Mg$_{2}$GeSiP$_{4}$ (No. 121) was studied in ML-HSE06 hybrid DFT, where its predicted band gap equals 1.53 eV. SrMgCl4 (P-3m1) was studied in ML-HSE06 hybrid DFT, where its predicted band gap equals 6.41 eV. Within ML-HSE06 hybrid DFT, LiHMnCl$_{4}$ (No. 74) is found to have a predicted band gap of 4.52 eV. Within ML-HSE06 hybrid DFT, TiNb$_{4}$Mo$_{3}$ (No. 229) is found to have a predicted band gap of 0.00 eV.